Approximate values: calculated results with some random noise added.

Property: electron barrier from the lower sheet into the upper; system: SnSe2 on HfSe3; approximate r2SCAN+rVV10 with HSE06 band edges value: about 0.17 eV.
For the electron barrier from the lower sheet into the upper of monolayer WSTe stacked on monolayer WS2, approximate r2SCAN+rVV10 with HSE06 band edges yields 1.1 eV.
For a system consisting of WS2 on SbI3, the approximate r2SCAN+rVV10 with HSE06 band edges electron barrier from the lower sheet into the upper is 0.38 eV.
Turning to monolayer W0.25Mo0.75Se2 stacked on monolayer SnS, the approximate r2SCAN+rVV10 with HSE06 band edges electron barrier from the lower sheet into the upper amounts to -0.78 eV.
